Properties predicted by machine learning for real and hypothetical materials (not simulated directly)

K2Mg2AgH13Ir2 (P-3m1) was studied in ML-r2SCAN+rVV10, without spin-orbit coupling, averaged at 300 K, over all directions, where its mean hole effective mass mh* equals 4.4 m0.
NiRbAsO4 (R-3) was studied in ML-DFT-r2SCAN, where its hole effective mass equals 14.7 m0.
Within ML-DFT-r2SCAN, Sr6RaGeBrN3F8 (P3m1) is found to have a hole effective mass of 10.8 m0.
LaLiRbBr5 (C2/c) was studied in ML-r2SCAN+rVV10, where its hole effective mass equals 5.7 m0.
NAsTe (P21/c) was studied in ML-DFT-r2SCAN, where its hole effective mass equals 0.61 m0.
Bi14Mo5O36 (C2) was studied in ML-DFT-r2SCAN, where its hole effective mass equals 10.8 m0.
Within ML-DFT-r2SCAN, BaCuP2O7 (Pnma) is found to have a hole effective mass of 12.2 m0.
Within ML-DFT-r2SCAN, Li3Bi2CeS6 (P-421m) is found to have a hole effective mass of 26.0 m0.
Within ML-DFT-r2SCAN, SnCuYS3 (Ama2) is found to have a hole effective mass of 1.24 m0.
C18H6Br2Cl6N (P21/c) was studied in ML-r2SCAN+rVV10, where its hole effective mass equals 4.0 m0.
CsV3O8 (C2/c) was studied in ML-DFT-r2SCAN, where its hole effective mass equals 6.4 m0.
Within ML-DFT-r2SCAN, ZnSr2PoO6 (C2/m) is found to have a hole effective mass of 1.20 m0.